{"compound": "Rb5ScMo4O16", "space_group": "C2/c, No. 15", "method": "ML-r2SCAN shifted to the HSE06 gap + SOC", "birefringence at 589 nm": 0.0243}
{"compound": "Pb2B4Se13", "space_group": "P21/c, No. 14", "method": "ML-r2SCAN shifted to the HSE06 gap", "birefringence at 589 nm": 0.40}
{"compound": "Pb2PtSe2", "space_group": "P1, No. 1", "method": "ML-r2SCAN shifted to the HSE06 gap", "birefringence at 589 nm": 0.86}
{"compound": "KCaEuH6", "space_group": "P3", "method": "ML-r2SCAN shifted to the HSE06 gap", "birefringence at 589 nm": 0.043}
{"compound": "LiPbCl3", "space_group": "R3c, No. 161", "method": "ML-r2SCAN+rVV10 shifted to the HSE06 gap", "birefringence at 589 nm": 0.028}
{"compound": "Ag2HgSb4S5O3", "space_group": "P-1, No. 2", "method": "ML-r2SCAN+rVV10 shifted to the HSE06 gap", "birefringence at 589 nm": 0.39}
{"compound": "SrMgZnCdS4", "space_group": "P1, No. 1", "method": "ML-r2SCAN shifted to the HSE06 gap", "birefringence at 589 nm": 0.055}
{"compound": "O14H24N6Rb2", "space_group": "P-1, No. 2", "method": "ML-r2SCAN+rVV10 shifted to the HSE06 gap", "birefringence at 589 nm": 0.140}
{"compound": "AgBiP2Se6", "space_group": "P-1, No. 2", "method": "ML-r2SCAN+rVV10 shifted to the HSE06 gap", "birefringence at 589 nm": 0.62}
{"compound": "ScCoTeO6", "space_group": "P-31c, No. 163", "method": "ML-r2SCAN+U shifted to the HSE06 gap", "birefringence at 589 nm": 0.114}
{"compound": "Ca2As3PSe8", "space_group": "P41212, No. 92", "method": "ML-r2SCAN shifted to the HSE06 gap", "birefringence at 589 nm": 0.176}
{"compound": "MgS2O6", "space_group": "R3, No. 146", "method": "ML-r2SCAN+U+rVV10 shifted to the HSE06 gap", "birefringence at 589 nm": 0.038}